Rough figures, taken from calculations and perturbed at random.

With exchange and correlation described by approximate HSE06 + spin-orbit coupling, the CBO (second layer relative to the first layer) for the junction between AlAsP (P fraction 0.8125) and AlGaP (Al fraction 0.5625), strained to AlAs0.1875P0.8125 (001) is about 0.17 eV.
The short answer is that the approximate HSE06 + spin-orbit coupling CBO (second layer relative to the first layer) for the junction between GaAsSb (Sb fraction 0.4375) and InAlAs (In fraction 0.1875), strained to InP (110) is about 0.5 eV.
For reference, the approximate HSE06 + spin-orbit coupling CBO (second layer relative to the first layer) for the junction between InAlN (In fraction 0.125) and AlGaN (Al fraction 0.25), strained to ZnO (0001) is -0.27 eV.
The CBO (second layer relative to the first layer) for the junction between SiGe (Ge fraction 0.875) and GaPSb (Sb fraction 0.125), strained to Si0.125Ge0.875 (110) (remark: this method failed a lab check: barrier for electrons), according to approximate HSE06 + spin-orbit coupling, is 0.3 eV.
The approximate HSE06 + spin-orbit coupling functional places the CBO (second layer relative to the first layer) for the junction between InGaAs (In fraction 0.3125) and InAsP (P fraction 0.5), strained to InP (110) at about 0.1 eV.
Method: approximate HSE06 + spin-orbit coupling; property: CBO (second layer relative to the first layer); structure: the junction between SiGe (Ge fraction 0.21875) and SiGe (Ge fraction 0.75), strained to Si0.5Ge0.5 (001); value: 0.5 eV.
In this work, the CBO (second layer relative to the first layer) for the junction between SiGe (Ge fraction 0.21875) and SiGe (Ge fraction 0.0625), strained to Si0.75Ge0.25 (001) at the approximate HSE06 + spin-orbit coupling level is about -0.17 eV.
Approximate HSE06 + spin-orbit coupling CBO (second layer relative to the first layer) for the junction between Al0.4375Ga0.5625As0.375P0.625 and Zn0.9375Mg0.0625S0.125Se0.875, strained to Al0.75Ga0.25As (110) (remark: this method failed a lab check: barrier for electrons): about -0.47 eV.
[approximate HSE06 + spin-orbit coupling] The CBO (second layer relative to the first layer) for the junction between In0.9375Al0.0625As0.4375P0.5625 and In0.5Al0.5As0.5Sb0.5, strained to GaAs0.125Sb0.875 (001) is about 0.52 eV.
Property: CBO (second layer relative to the first layer); system: Sr0.5Pb0.5SnO3/KNbO3 on Sr0.5Pb0.5HfO3(001) (remark: this method failed a lab check: barrier for electrons); approximate dielectric-dependent hybrid + spin-orbit coupling value: about -0.53 eV.
